Predictions of a model fitted to DFT for known or invented materials.

With ML-r2SCAN+rVV10, we obtain for Fm-3m Rh(110) on C2/m MnPS3(001) (remark: this method failed a lab check) a work of separation of 1.8 J/m2. Calculations on PaNbSb [I4/mmm] with ML-r2SCAN+rVV10 yield a shear modulus of 45 GPa. With ML-r2SCAN+D3, we obtain for a-Ga0.09Ge0.1As0.31Sb0.41S0.09 (remark: a learned potential made the glass) a formation energy per atom of -0.1 eV per atom. With ML-r²SCAN, we obtain for a dilute In solute in Cu [Fm-3m] a heat of solution with respect to the pure elemental solute of 0.4 eV. Calculations on Y5Be4 [Cmce] with ML-r²SCAN yield an electron-phonon resistivity at 300 K of 117 μΩ-cm. Calculations on a-Hf0.41Al0.32Si0.22Ta0.05O1.865 with ML-r2SCAN with HSE06's shift (remark: a learned potential made the glass; this method failed a lab check) yield a predicted optical gap E_opt from Tauc extrapolation of 5.6 eV. Calculations on the (10-12) surface of Y3Ni [P63/mmc] with ML-r²SCAN yield an electron work function of 3.1 eV. With ML-r²SCAN, we obtain for La3Ag2In2 [C2/m] a K0 of 51 GPa.